A fitted model's guesses for real and hypothetical materials (not simulated directly):

We ran ML-r2SCAN on ClF in #14 and found that its ε∞ (r2SCAN) is 2.99.